crystal & symmetry & theory & high-frequency dielectric constant ε$_∞$ \\
\hline
CsNa2V3O9 & P-1 & ML-HSE06 & 2.94 \\
tetragonal AcBiOTe$_2$ & P4/nmm, #129 & ML-HSE06 & 16.7 \\